Surrogate-model predictions

Within surrogate r2SCAN+rVV10, monoclinic MoTe<sub>2</sub>(001)/cubic Si(111) (remark: this method failed a lab check: work of separation) is found to have a work of separation of 0.9 J/m².
Within surrogate r2SCAN+rVV10, cubic TaIr<sub>3</sub>(110)/orthorhombic Bi<sub>2</sub>MoO<sub>6</sub>(120) (remark: this method failed a lab check: work of separation) is found to have a work of separation of 2 J/m².